Estimates, from a fitted model

# ML-estimated volume per atom [Å³]; ML-estimated thermal conductivity [W/(m K)]; ML-estimated linear thermal expansion coefficient [ppm/°C]
K2Li3InO4: 13.17, 3.09, 19.6
Eu3Si2IO8: 14.43, 3.92, 8.5
B3Se4Cl5O10: 17.47, 2.51, 26.8
NaNd2TeO6: 13.42, 1.93, 12.6
Nb2SiO6F2: 13.24, 2.64, 7.8
P3Co2: 12.80, 10.2, 9.0
GdFe3(YO3)4: 12.29, 3.69, 9.3
Co6WSe12: 17.60, 2.17, 13.6